compound; symmetry; method; static relative permittivity
Ba3Sc4Al8SnO23; C2/m; ML-DFT (r2SCAN); 11.9
Ca2LaInO5; Cmc21; ML-DFT (r2SCAN); 21.5
CaMg30CoO32; P4/mmm; ML-r2SCAN+U and HSE06; 10.0
LaI2·2H2O; C2/m; ML-r2SCAN+U+rVV10 and PBEsol+U; 9.0
AuBN4H4; P-1; ML-r2SCAN and r2SCAN+rVV10; 5.48
Ca3TaAlSeO6; P2_1/c; ML-r2SCAN and r2SCAN+rVV10; 18.4
(N2)(N2O4); P4_2/mnm; ML-DFT (r2SCAN); 3.62
LuNbO4 (lutetium orthoniobate); P1; ML-r2SCAN+U, with HSE06's ε∞; 21.8
Sc4Fe2Si3O15; P1; ML-r2SCANh; 13.8
TlGa31O48; P1; ML-r2SCAN+U and HSE06; 13.2
Pb4Lu2O7; P-42m; ML-DFT (r2SCAN); 14.4
InScO3; R3c; ML-r2SCAN+U and HSE06; 14.7
Sr3Mg9As4N4; Fddd; ML-r2SCAN and r2SCAN+rVV10; 18.9
Ac2BiTa2SbO12; C2/c; ML-HSEsol; 24.7
ordered Sr3Sc0.5Al0.5N3; P2; ML-DFT (r2SCAN); 18.5
Ti2B16ON16(BO3)2; P-3; ML-DFT (r2SCAN); 7.6